# Machine-learning estimates for real and hypothetical materials

Calculations on 84.4SiO2–9.8Al2O3–5.8Y2O3 glass (mol%) with ML-r²SCAN (remark: a learned potential made the glass) yield a formation energy E_f of -3.03 eV per atom.
With ML-r²SCAN, we obtain for Si0.51Al0.36La0.13O1.068N0.458 glass (remark: a learned potential made the glass) a formation energy E_f of -2.49 eV per atom.
With ML-r2SCAN+D3, we obtain for amorphous Ge24As11Se42Te23 (remark: a learned potential made the glass) a formation energy E_f of -0.06 eV per atom.
Calculations on Sb9Ge5Se53S33 glass with ML-r2SCAN+D3 (remark: a learned potential made the glass) yield a formation energy E_f of 0.01 eV per atom.
Calculations on amorphous Si69Ta26La5 oxide with ML-r²SCAN (remark: a learned potential made the glass) yield a formation energy E_f of -2.97 eV per atom.
Calculations on 76SiO2–19SrO–5TiO2 glass (mol%) with ML-r²SCAN (remark: a learned potential made the glass) yield a formation energy E_f of -3.01 eV per atom.
With ML-r2SCAN+D3, we obtain for Ga39Si12Se43Te6 glass (remark: a learned potential made the glass) a formation energy E_f of -0.46 eV per atom.
Calculations on amorphous Ge18As12Te70 with ML-r2SCAN+D3 (remark: a learned potential made the glass) yield a formation energy E_f of 0.09 eV per atom.
With ML-r²SCAN, we obtain for amorphous Si55Al38Y7 oxynitride with 7% N (remark: a learned potential made the glass) a formation energy E_f of -2.88 eV per atom.
Calculations on Si0.83Y0.17O1.59N0.217 glass with ML-r²SCAN (remark: a learned potential made the glass) yield a formation energy E_f of -2.78 eV per atom.
With ML-r²SCAN, we obtain for 36.1Al2O3–49.6TiO2–14.3La2O3 glass (mol%) (remark: a learned potential made the glass) a formation energy E_f of -3.24 eV per atom.
Calculations on Si0.46Sc0.42Sr0.12O1.477N0.128 glass with ML-r²SCAN (remark: a learned potential made the glass) yield a formation energy E_f of -3.14 eV per atom.
Calculations on Ge26As12S62 glass with ML-r2SCAN+D3 (remark: a learned potential made the glass) yield a formation energy E_f of -0.22 eV per atom.
With ML-r²SCAN, we obtain for 32.5Y2O3–30.1Al2O3–37.4SiO2 glass (mol%) (remark: a learned potential made the glass) a formation energy E_f of -3.37 eV per atom.
With ML-r2SCAN+D3, we obtain for Sb27Ga7Ge9Te47Se10 glass (remark: a learned potential made the glass) a formation energy E_f of -0.07 eV per atom.
With ML-r2SCAN+D3, we obtain for amorphous Ge11Ga25S64 (remark: a learned potential made the glass) a formation energy E_f of -0.51 eV per atom.